All results below come from a machine-learned surrogate that estimates what the named method would give; none is a calculation or measurement. Some random noise has been added.

The entry for a layer of Bi(0001) on a substrate of AlN(10-10) (wurtzite structure) with 2.8e14 N atoms per square centimetre sandwiched between them (remark: not checked against measurements) records the ML-estimated r2SCAN work of separation (relaxed, with the impurity staying on whichever surface gives the lower energy) as 0.50 J/m².
In this work, the pairing energy (isolated neutral defects minus neutral pair, positive if bound) for an interstitial Fe atom paired with a single Pt atom replacing B at nearest-neighbour distance in bulk hexagonal BN at the ML-estimated HSE06 level is 2.6 eV.
The table lists the ML-estimated HSE06 neutral-pair binding energy (positive when the pair is more stable than its separate neutral parts) for ZrSiO4 with Li on the Si sublattice sitting right next to substitutional Bi on the Si site as 6.58 eV.
If you need the binding energy (cost of moving the two defects far apart, all species neutral) for the nearest-neighbour configuration of the Al-on-Si substitution and the O interstitial in silicon, ML-estimated HSE06 gives about 0.11 eV.
What does ML-estimated HSE06 give for the pair binding energy (energy of the isolated neutral defects minus that of the neutral pair) of a single Se atom replacing Ge and Si at a site normally held by Ge side by side in germanium? about 0.2 eV.
In this work, the impurity-modified work of separation for the interface between W(110) and TaN-ended ε-Fe2N-type Ta2N(10-11) containing 4.2e14 Zr atoms per square centimetre (remark: this method has passed no lab check, and failed one on pairs that react) at the ML-estimated r2SCAN+rVV10 level is 3.72 J/m2.
ML-estimated HSE06 | Mg at a site normally held by Ce next to a vacancy left by a missing O atom in fluorite CeO2 | pair dissociation energy (energy needed to split the neutral pair into isolated neutral defects) | about 2.8 eV
With exchange and correlation described by ML-estimated r2SCAN, the relaxed separation work for an interface holding 6.0e14 Cl atoms per square centimetre between Sr(111) and W-ended WC(0001) (tungsten carbide structure) (remark: not checked against measurements) is 1.9 J/m².
At the ML-estimated r2SCAN level, the interfacial work of separation for Al3Sc(111) deposited over 10.5 atoms/nm² of H on rock salt-type HfC(001) (remark: not checked against measurements) is about 1.2 J/m2.
